Values estimated by a neural network for real and hypothetical materials:

Pt$_3$Sn (111)–1L gallium selenide interface by ML-r²SCAN+rVV10 → unrelaxed work of adhesion 0.61 J m-2
Ta$_{0.42}$Hf$_{0.33}$Si$_{0.25}$O$_{1.473}$N$_{0.491}$ glass by ML-r²SCAN (remark: a learned potential made the glass) → predicted band gap including tail states 2.76 eV
lanthanum hafnium nitride (LaHfN$_2$) (space group No. 227), (110)-oriented surface by ML-LDA → work function φ 2.33 eV
rubidium beryllium zinc chloride (Rb$_6$BeZnCl$_{10}$) (space group No. 25) by ML-r²SCAN+rVV10 → hole eff. mass 8.8 m₀
GdAu4B (space group P6/mmm) by ML-r²SCAN → shear elastic modulus 30.3 GPa
Ag$_2$HgSe$_2$SiTe$_2$ (100) (space group No. 5), from the bulk band edges by ML-HSE06 → ionization potential 5.18 eV
98SiO$_2$-2Sc$_2$O$_3$ glass (mol%) by an ML model of a learned potential → density 2.21 g/cm3
indium manganese arsenide (In$_9$Mn$_4$As) (space group No. 194) by ML-r²SCAN → predicted E$_g$ 0.00 eV
β-Al1.5Ga0.5O3/β-Ga2O3 on β-AlIn0.25Ga0.75O3(−201) by an ML model of a dielectric-dependent hybrid+SOC (remark: this method failed a lab check) → band offset CBM(β-Ga$_2$O$_3$) − CBM(β-Al$_{1.5}$Ga$_{0.5}$O$_3$) -1.23 eV
nickel (111) bonded to Ti-ended Ti$_2$AlN (0001) (211 MAX type) by ML-r²SCAN+rVV10 (remark: this method failed a lab check) → ideal work of separation (W$_{sep}$) 5.62 J m-2
Sn in Rh at 500 K by ML-r²SCAN → ΔG$_{seg}$ (bulk → GB) -0.55 eV
Rh, dilute Nb impurity by ML-r²SCAN → solution energy relative to the elemental solute -2.01 eV
intermetallic Sc$_3$Ag$_4$Al$_7$ (space group No. 12) by ML-r²SCAN → intrinsic resistivity at 300 K 31.6 μΩ·cm
CaI2O8 (space group P-3m1) by ML-r²SCAN+rVV10 → hole eff. mass 6.8 m₀
Cs7HfAs7SeO22 (space group I4/mmm) by ML-r²SCAN+rVV10 → κ$_L$ (avg., isotopically pure, 300 K, r2SCAN-BTE) 0.70 W m⁻¹ K⁻¹
nickel on an AlGaAs$_2$ (110) substrate by ML-r²SCAN → energy per unit interface area 0.79 J m-2
rhombohedral TlBiHfTiO$_6$ (space group R3m, No. 160) by ML-r²SCAN+U → shear elastic modulus 50 GPa
YGa6Ge2 (space group P4/mmm) by ML-r²SCAN → unscreened plasma frequency 6.37 eV
nickel tungsten molybdenum oxide (Ni$_2$WMoO$_6$) (space group No. 1) by ML-r²SCAN+U → m$_e$* 2.74 m₀
Ni3V2O8 (space group R-3m), at 300 K by ML-r²SCAN → lattice thermal conductivity κ$_{pure}$ of isotopically pure material 12.3 W m⁻¹ K⁻¹
C4H6BeN8 (space group I41/a) by ML-r²SCAN+rVV10 → hole eff. mass 9.4 m₀
Mg5Pd3 (space group P-62m), (21-30) surface by ML-r²SCAN → work function φ 3.74 eV
N$_2$NbO$_2$Ta (space group No. 12) by ML-r²SCAN → predicted E$_g$ 2.27 eV
Ru$_2$B$_3$ on an In$_2$AsP (001) substrate by ML-r²SCAN → energy per unit interface area 1.19 J m-2
Hf3As3Te (space group I-43m) by ML-r²SCAN → predicted E$_g$ 0.00 eV
Ge$_{24}$Se$_{13}$Y$_6$ (space group No. 2), at 300 K by ML-r²SCAN → lattice thermal conductivity κ$_{pure}$ of isotopically pure material 2.77 W m⁻¹ K⁻¹
YAu on a 3C-SiC (001) substrate by ML-r²SCAN with HSE06 band edges (remark: this method failed a lab check) → E$_c$ − E$_F$ at the interface 0.43 eV
cubic zinc telluride (110) with a trigonal platinum diselenide (0001) overlayer by ML-r²SCAN+rVV10 with HSE06 band edges (remark: this method failed a lab check) → E$_c$ − E$_F$ at the interface 1.47 eV
intermetallic Tm$_2$Rh$_3$Bi (10-10) (space group No. 194) by an ML model of the study of adsorption in HSE06+D4 (starting from r²SCAN+rVV10's structures) → energy change on hydrogen adsorption using the HSE06 hybrid functional with Grimme's D4 dispersion -1.04 eV
Na$_2$Hf(OH)$_6$ (2L) by ML-r²SCAN+rVV10 (remark: this method failed a lab check) → interfacial work of separation 0.456 J m-2
intermetallic Sr$_4$Ta$_2$Au (space group No. 12) by ML-r²SCAN → unscreened plasma frequency 2.21 eV
amorphous Hf82Te18 oxide by ML-r²SCAN (remark: a learned potential made the glass) → ε$_s$ 18.4